Estimates from a network trained on simulations for known or invented materials:

Compound	Space group	System	Functional	Remark	Result
Rb$_{3}$BaCrAg$_{4}$F$_{15}$	P2/c, monoclinic	-	ML-r²SCAN+U	-	predicted band gap E$_{g}$ 0.00 eV
ordered Mg$_{0.5}$Cd$_{0.5}$Te	I-42d, tetragonal	H interstitial, in the growth that favours it most	ML-r²SCAN+rVV10 with HSE06 band edges	further charges may be stable	formation energy for E$_{F}$ in the middle of the band gap 2.05 eV
LaIr$_{9}$Ge$_{4}$	I4/mcm, tetragonal	-	ML-r²SCAN	-	G-modulus 89 GPa
amorphous Si$_{0.46}$La$_{0.45}$Ti$_{0.09}$O$_{1.775}$	-	-	ML-HSE06	a learned potential made the glass	predicted band gap including tail states 5.05 eV